Properties predicted by machine learning.

* yttrium orthoaluminate (100) (orthorhombic perovskite structure)/antimony(0001) interface: ML-r2SCAN+rVV10 with HSE06 band edges electron barrier 3.80 eV